Surrogate-model predictions

With surrogate r2SCAN+rVV10, we obtain for the interface between Ag (111) and V₂C (110) (remark: this method has passed no lab check, and failed one on pairs that react) a work of separation of 2.53 J m-2.